Estimated by a model fitted to DFT

{"formula": "baddeleyite-type HfO2", "case": "interstitial F atom as a nearest neighbour of a single Mo atom replacing Hf", "xc": "ML-predicted HSE06", "remark": "shallow levels aren't counted", "E(+2/+1) − E_VBM [eV]": 0.51}